Estimates from a network trained on simulations for materials that may not exist:

With ML-r2SCAN meta-GGA, we obtain for the (112̄0) surface plane of LuBO₃ [R3̄, no. 148] (from the bulk band edges) an E_vac − E_VBM of 7.06 eV.